Estimated by a model fitted to DFT

Calculations on Y at a site normally held by Hf and O on the Hf sublattice on neighbouring sites in monoclinic HfO2 (P21/c) with estimated HSE06 yield a binding energy (positive if they attract) (between neutral defects) of 1.68 eV.
Calculations on a complex of a vanadium atom occupying a Si lattice site and a Sc atom occupying a C lattice site in 4H-silicon carbide (P6₃mc, #186) with estimated HSE06 yield a complex binding energy (energy cost of separating the pair) for neutral pair from neutral constituents of 1.61 eV.
Calculations on a nearest-neighbor pair of a V_Ga vacancy and a Si_Ga substitution in wurtzite GaN with ML-estimated HSE06 yield a E_B (neutral) of 2.66 eV.